Calculated results with some random noise added

With approximate HSE06, we obtain for the Sc_{Hf}–Si_{Hf} center in hafnium oxide (HfO2) (#29) a binding energy (positive if they attract) (Sc_Hf(-1) + Si_Hf(+1) → Sc_Hf–Si_Hf(0)) of 0.28 eV.